Task: estimate the ML-HSE06 on a learned potential's paths result for diffusion of interstitial Sc in Ca2ScNbO6 (calcium scandium niobium oxide) [R3] (ion charge: 2, path: the easiest).
Answer: diffusion barrier 1.68 eV

Q: What does ML-r²SCAN with HSE06 band edges give for an Au2Pb contact on Si(111) (remark: this method failed a lab check)?
A: The electron Schottky barrier is 0.75 eV.

Task: estimate the ML-HSE result for a (100)-oriented surface of Sr2Zr3O8 (strontium zirconium oxide) [C2/m] (from the bulk band edges).
Answer: ionization potential 4.48 eV

Q: What does ML-r²SCAN give for amorphous Sb17As8Se75 (remark: a learned potential made the glass)?
A: The ε(0) is 16.3.

Q: What does ML-r²SCAN+rVV10 give for amorphous Se38Sn30Ge18Al14 oxide (remark: a learned potential made the glass)?
A: The elastic modulus (E) is 64 GPa.

Task: estimate the ML-r²SCAN result for NbV2Mo2 intermetallic [R-3m].
Answer: Drude plasma energy ħΩ_p 5.56 eV

Task: estimate the ML-r²SCAN+rVV10 with HSE06 band edges result for Pd(001) on ZrSiO4(100) (zircon structure).
Answer: electron Schottky barrier 2.55 eV

Task: estimate the ML-r²SCAN+rVV10 with HSE06 band edges result for CaS(100) (Fm-3m)/Zr3GeO8(001) (I-42m).
Answer: valence band offset (CaS relative to Zr3GeO8) 2.57 eV

Q: What does ML-HSE give for Hg4CaTi5O15 (mercury calcium titanium oxide) [P4/mmm]?
A: The high-frequency dielectric constant is 5.99.

Task: estimate the ML-r²SCAN+rVV10 result for LiBa2AlS4 (lithium barium aluminum sulfide) [P21/m] (300 K).
Answer: phonon thermal conductivity of the isotopically pure crystal 1.35 W/(m K)

Task: estimate the ML-r²SCAN with HSE06 band edges result for a Pd3Pb contact on diamond(001) (remark: this method failed a lab check).
Answer: electron Schottky barrier 4.30 eV

Q: What does ML-r²SCAN+rVV10 give for Sb2 Si1 Ti1 Zr4 [P4/m]?
A: The E_form is -0.83 eV/atom.

Q: What does ML-r²SCAN+rVV10 with HSE06 band edges give for CaCN2(11-20) (R-3m)/Si(111) (Fd-3m)?
A: The valence band offset (CaCN2 relative to Si) is -2.40 eV.

Task: estimate the ML-r²SCAN result for LaZrZn5Rh2 intermetallic [P-1].
Answer: estimated bandgap energy 0.00 eV

Task: estimate the ML-r²SCAN+rVV10 result for a dilute Al impurity in C (carbon) [P63/mmc].
Answer: solution enthalpy referenced to the pure solute element 6.03 eV

Task: estimate the ML-r²SCAN on a learned potential's paths result for diffusion of interstitial Ba in BaZrS3 (barium zirconium sulfide) [Cmcm] (ion charge: 2, path: the easiest).
Answer: diffusion barrier 1.22 eV